Machine-learning estimates, not calculations

m-zirconia, substitutional manganese on the zirconium site complexed with substitutional hafnium on the zirconium site by ML-predicted HSE06 => pairing energy (isolated defects minus complex) for Hf_Zr⁰ + Mn_Zr³⁻ -> (Hf_Zr–Mn_Zr)³⁻ 0.02 eV
GaN (gallium nitride), substitutional yttrium on the gallium site complexed with substitutional carbon on the nitrogen site by ML-estimated HSE06 => pairing energy (isolated defects minus complex) for C_N⁰ + Y_Ga⁰ -> (C_N–Y_Ga)⁰ 0.18 eV
4H-silicon carbide, diffusion of interstitial lanthanum, singly positive by ML-predicted HSE06 => migration barrier 2.44 eV
Si (silicon), manganese interstitial complexed with substitutional phosphorus by ML-estimated HSE06 => pairing energy (isolated defects minus complex) for P_Si⁺ + Mn_i⁰ -> (P_Si–Mn_i)⁺ 0.11 eV
m-hafnium oxide, substitutional tungsten on the hafnium site complexed with substitutional carbon on the oxygen site by ML-estimated HSE06 (remark: shallow levels aren't counted) => charge-state transition level (4+/6+) referenced to the VBM 2.02 eV
beta-gallium oxide in C2/m, hydrogen interstitial complexed with substitutional arsenic on the oxygen site by ML-estimated HSE06 (remark: shallow levels aren't counted) => charge-state transition level (4+/6+) under the CBM 3.41 eV
cubic indium oxide, substitutional germanium on the indium site complexed with substitutional chlorine on the oxygen site by estimated HSE06 => pairing energy (isolated defects minus complex) for neutral defects -0.34 eV
bixbyite scandium oxide, vacancy-assisted diffusion of substitutional bromine on oxygen sites, triply positive by surrogate r2SCAN => migration barrier 1.94 eV
diamond (carbon), substitutional zinc complexed with substitutional magnesium by ML-estimated HSE06 => pairing energy (isolated defects minus complex) for Mg_C⁰ + Zn_C⁻ -> (Mg_C–Zn_C)⁻ 5.71 eV
GaAs (gallium arsenide), diffusion of interstitial palladium, singly positive by ML-estimated r2SCAN => migration barrier 0.26 eV
AlN (aluminum nitride), diffusion of interstitial scandium, triply positive by surrogate r2SCAN => migration barrier 1.71 eV
fluorite-type nickel disilicide, vacancy-assisted diffusion of substitutional iodine on nickel sites by surrogate r2SCAN => migration barrier 3.07 eV
rutile GeO2 in P42/mnm, Si on Ge's site next to interstitial Ni by estimated HSE06 => pairing energy (isolated defects minus complex) for p-type limit, E_F = E_v 0.16 eV
InP (indium phosphide), substitutional scandium on the indium site complexed with substitutional chlorine on the phosphorus site by ML-HSE06 => pairing energy (isolated defects minus complex) for neutral defects 0.32 eV
h-boron nitride, substitutional lanthanum on the boron site complexed with substitutional aluminum on the boron site by ML-predicted HSE06 (remark: shallow levels aren't counted) => charge-state transition level (0/+) referenced to the VBM 1.55 eV
SiGe in F-43m, Zr migration by the interstitial mechanism, ordered zinc-blende, charge +2 by estimated r2SCAN => migration barrier 1.91 eV
2H-molybdenum disulfide, chlorine interstitial complexed with substitutional carbon on the sulfur site by surrogate HSE06 => pairing energy (isolated defects minus complex) for C_S⁰ + Cl_i⁺ -> (C_S–Cl_i)⁺ 1.23 eV
Ge (germanium), germanium self-interstitial complexed with the beryllium interstitial by ML-predicted HSE06 => pairing energy (isolated defects minus complex) for p-type limit, E_F = E_v 0.48 eV
alpha-quartz SiO2 in P3221, vacancy of O next to interstitial Na by ML-predicted HSE06 (remark: shallow levels aren't counted) => charge-state transition level (0/+) referenced to the VBM 6.03 eV
hexagonal lanthanum oxide in P-3m1, substitutional strontium on the lanthanum site complexed with substitutional carbon on the oxygen site by surrogate HSE06 => pairing energy (isolated defects minus complex) for C_O⁶⁺ + Sr_La⁻ -> (C_O–Sr_La)⁵⁺ 1.2 eV
HfZrO4 in Pc, La on Zr's site next to interstitial O, an ordered alloy by estimated HSE06 => pairing energy (isolated defects minus complex) for La_Zr⁻ + O_i²⁺ -> (La_Zr–O_i)⁺ 0.95 eV
MgO (magnesium oxide), nitrogen interstitial complexed with substitutional chlorine on the oxygen site by surrogate HSE06 => pairing energy (isolated defects minus complex) for Cl_O⁺ + N_i⁰ -> (Cl_O–N_i)⁺ -0.2 eV
zinc-blende CdTe in F-43m, W on Cd's site next to Y on Cd's site by estimated HSE06 (remark: shallow levels aren't counted) => charge-state transition level (+/2+) referenced to the VBM 0.72 eV
AlAs (aluminum arsenide), substitutional silicon on the aluminum site complexed with substitutional lanthanum on the aluminum site by ML-HSE06 => pairing energy (isolated defects minus complex) for n-type limit, E_F = E_c 0.14 eV